Rough figures, taken from calculations and perturbed at random

With approximate HSE06, we obtain for the Si_Al–Si_Al center in rhombohedral lanthanum aluminate (R-3c, rhombohedral) a binding energy (positive if they attract) (Si_Al(+1) + Si_Al(+1) → Si_Al–Si_Al(+2)) of 0 eV.

Calculations on the O_F–V_F center in CaF2 (calcium fluoride) (Fm-3m, cubic) with approximate HSE06 yield a binding energy (positive if they attract) (between neutral defects) of 4.61 eV.

With approximate HSE06, we obtain for the C_O–Cu_i center in monoclinic hafnium oxide (P21/c, monoclinic) (remark: the host may rearrange around C_O–Cu_i(+4); a level of C_O–Cu_i may be missing) a binding energy (positive if they attract) (C_O(+3) + Cu_i(+1) → C_O–Cu_i(+4)) of -0.25 eV.

With approximate HSE06, we obtain for the F_O–H_i center in bixbyite scandium oxide a binding energy (positive if they attract) (F_O(+1) + H_i(-1) → F_O–H_i(0)) of 0.15 eV.

With approximate HSE06, we obtain for Te on Si's site next to interstitial C in diamond cubic Si (Fd-3m) (remark: the host may rearrange around Te_Si–C_i(+1)) a binding energy (positive if they attract) (Te_Si(+1) + C_i(0) → Te_Si–C_i(+1)) of 1.08 eV.

With approximate HSE06, we obtain for the B_Si–H_i center in Si2N2O (disilicon dinitride oxide) (Cmc21, orthorhombic) a binding energy (positive if they attract) (B_Si(-1) + H_i(+1) → B_Si–H_i(0)) of 1.62 eV.

With approximate HSE06, we obtain for the C_As–Si_B center in cubic boron arsenide a binding energy (positive if they attract) (Fermi level at the conduction band's bottom) of 1.52 eV.

Calculations on the Na_Zn–V_O center in wurtzite zinc oxide (P63mc, hexagonal) with approximate HSE06 (remark: a level of Na_Zn may be missing) yield a binding energy (positive if they attract) (Na_Zn(-1) + v_O(0) → Na_Zn–v_O(-1)) of -0.03 eV.

With approximate HSE06, we obtain for the C_O–Y_Zr center in baddeleyite (zirconia) a binding energy (positive if they attract) (C_O(0) + Y_Zr(-1) → C_O–Y_Zr(-1)) of 0.36 eV.

With approximate HSE06, we obtain for the P_C–Sc_Si center in 4H-silicon carbide a binding energy (positive if they attract) (P_C(+1) + Sc_Si(-1) → P_C–Sc_Si(0)) of 0.54 eV.

With approximate HSE06, we obtain for the Ca_Al–Ge_Al center in α-alumina (R-3c, rhombohedral) a binding energy (positive if they attract) (Ca_Al(+1) + Ge_Al(+1) → Ca_Al–Ge_Al(+2)) of -0.12 eV.

With approximate HSE06, we obtain for the C_Si–V_O center in α-quartz silica (remark: some electrons of C_Si(-2) may be the host's own; the host may rearrange around C_Si(-2)) a binding energy (positive if they attract) (C_Si(-2) + v_O(0) → C_Si–v_O(-2)) of 1.43 eV.

With approximate HSE06, we obtain for the As_N–Ca_Ga center in wurtzite gallium nitride (remark: As_N–Ca_Ga can rearrange into a lower defect) a binding energy (positive if they attract) (As_N(+1) + Ca_Ga(+1) + h⁺ → As_N–Ca_Ga(+3)) of 1.74 eV.

Calculations on N on O's site next to interstitial H in InGaZnO4 (P2/m) (an ordered alloy) with approximate HSE06 (remark: N_O–H_i(+5) may not be converged; N_O(+5) may not be converged) yield a binding energy (positive if they attract) (Fermi level at the valence band's top) of -1.35 eV.

Calculations on the Na_Mg–V_Mg center in periclase (magnesium oxide) with approximate HSE06 yield a binding energy (positive if they attract) (Na_Mg(-1) + v_Mg(-2) → Na_Mg–v_Mg(-3)) of -1.04 eV.

Calculations on the P_C–Sn_C center in cubic diamond (carbon) with approximate HSE06 yield a binding energy (positive if they attract) (between neutral defects) of -1.9 eV.